{"formula": "V2NiBe2Si", "sg": "Cmcm", "xc": "ML-r2SCAN meta-GGA", "imaginary dielectric function ε2 (interband only) at 1 eV": 39.0}
{"formula": "Sr4La4MgSn4IrPt2", "sg": "P2/m", "xc": "ML-r2SCAN meta-GGA", "imaginary dielectric function ε2 (interband only) at 1 eV": 20.0}
{"formula": "BaRhGa2", "sg": "Cmcm", "xc": "ML-r2SCAN meta-GGA", "imaginary dielectric function ε2 (interband only) at 1 eV": 31.0}
{"formula": "Pd7GaPt2", "sg": "I4/mmm", "xc": "ML-r2SCAN meta-GGA", "imaginary dielectric function ε2 (interband only) at 1 eV": 52.3}